Predictions of a model fitted to DFT for possibly hypothetical materials

ML-r2SCAN+rVV10 gives YSe2 [Immm, #71] a mean electron mass of 0.34 electron masses. ML-DFT-r2SCAN predicts that a neutral platinum monovacancy (VPt) in Pt3Ge2 [Cmcm, #63] (Pt-rich) has a defect formation energy of 0.75 eV. ML-DFT-r2SCAN predicts that SnZrNi4 [F-43m, #216] has a predicted band gap of 0.00 eV. ML-DFT-r2SCAN predicts that SrMg2S3 [P-3m1] has a mean electron mass of 0.49 electron masses. ML-DFT-r2SCAN predicts that V8Ru [I4/mmm, #139] has a predicted band gap of 0.00 eV. ML-HSE06 on a learned potential's paths predicts that Na migration by the vacancy mechanism in NaSr5Cl11 [C2/m] (charge: 1, path: the easiest) has a migration barrier of 0.77 eV. ML-HSE06 + SOC gives In0.5Ga0.5As/Al0.9375Ga0.0625As on GaAs(001) (remark: this method failed a lab check) an electron barrier from the first layer into the second of 0.50 eV. ML-DFT-r2SCAN predicts that Hf(TeO4)2 [C2/c, #15] (remark: without LO-TO splitting) has a top optical phonon of 871 cm⁻¹. ML-DFT-r2SCAN predicts that Ca16IrSi7O32 [Cm] has a mean electron mass of 17.5 electron masses. an ML model of a dielectric-dependent hybrid + SOC predicts that the β-Al1.25In0.25Ga0.5O3/β-Al0.75In0.5Ga0.75O3 heterojunction, strained to β-Ga2O3 (001) (remark: this method failed a lab check) has an electron barrier from the first layer into the second of -0.60 eV. ML-DFT-r2SCAN predicts that LiCuS [P6_3/mmc, #194] has an energy of formation of -0.82 eV per atom. ML-r2SCAN and r2SCAN+rVV10 predicts that Cs3KCdCl6 [R-3c, #167] has a static permittivity of 5.95. ML-r2SCAN+rVV10 gives Er2CuSe [Cmcm, #63] (remark: 4f levels left out) a predicted band gap of 0.00 eV. ML-DFT-r2SCAN predicts that Si7GeAs2O4 [C2/m] (temperature: 300) has a mean lattice thermal conductivity with one isotope of each element at 300 K by the Boltzmann equation in r2SCAN of 13.3 W/(m K). ML-r2SCAN+rVV10 gives Ba3Ge2Si2Te [Cm] a shear modulus of 17.1 GPa. ML-DFT-r2SCAN predicts that La24In3Ir2Pd2Au6 [P3m1, #156] has a predicted band gap of 0.00 eV. ML-DFT-r2SCAN predicts that Ce4Al14Tl9Bi3Au3 [I-42m, #121] has a plasma frequency of 2.30 eV. ML-DFT-r2SCAN predicts that CaIrAl6 [P4/mmm, #123] has a bulk modulus of 88 GPa. ML-r2SCAN+U gives Ag3Ni(CO3)(PO4) [P2_1/m, #11] (remark: without LO-TO splitting) a top optical phonon of 1498 cm⁻¹. ML-DFT-r2SCAN predicts that Ra4Nb2WO12 [R3m, #160] (remark: without LO-TO splitting) has a top optical phonon of 859 cm⁻¹. ML-HSE06 + SOC predicts that Si0.59375Ge0.40625/Si on Si0.25Ge0.75(001) (remark: this method failed a lab check) has an electron barrier from the first layer into the second of -0.35 eV. ML-DFT-r2SCAN gives the Ba_Ge–Ge_Ba double antisite in BaGe3Ga [P2_1/c, #14] (charge: 0) an energy to exchange two nearby atoms of 3.54 eV. ML-DFT-r2SCAN predicts that NbNi6Cu [P6_3/mmc, #194] has a predicted band gap of 0.00 eV. ML-DFT-HSE06 gives La on Te's site in LaCu3Te3 [R-3] (remark: further charges may be stable) a transition level above valence band (0/-1) of 0.74 eV. ML-DFT-r2SCAN gives paired Ta-on-V and V-on-Ta antisites in Ta9VO25 [I-4, #82] (charge: 0) an energy to exchange two nearby atoms of 1.36 eV. ML-r2SCAN+rVV10 predicts that amorphous Zn0.51Ge0.32Ta0.12Ga0.05O1.52 (remark: a learned potential made the glass) has a density of 5.59 g/cm³. ML-DFT-HSE06 predicts that amorphous Se0.82Si0.13Sb0.05 (remark: a learned potential made the glass) has a predicted gap without tail states of 2.25 eV. ML-DFT-r2SCAN gives paired V-on-Ni and Ni-on-V antisites in Ni2V2O7 [C2/c, #15] (charge: 0) an energy to exchange two nearby atoms of 2.92 eV. ML-DFT-r2SCAN gives amorphous Fe0.9B0.05P0.05 (remark: a learned potential made the glass) a formation energy of 0.05 eV/atom. ML-r2SCAN+rVV10 gives Fm-3m PaAs(100) on Fddd SrN6(011) (remark: this method failed a lab check) a work of separation of 1.05 J/m². ML-r2SCAN+rVV10 predicts that Rb2LiNpCl6 [Fm-3m, #225] has a hole mass of 15.9 m_e. ML-DFT-r2SCAN gives BaNi2BIr2 [I4/mmm, #139] a bulk modulus of 143 GPa.